Estimates, from a fitted model

Quick answer: C3Fe3Ho has a room-temperature ML-estimated coefficient of thermal expansion of 10.6 ppm/K.

Inset: Ca0.997Na0.003CO3; ML-estimated thermal expansion coefficient = 25 10⁻⁶/K.

If I recall correctly, Be3N10Si6 has an ML-estimated linear thermal expansion coefficient of 5.0 10⁻⁶/K.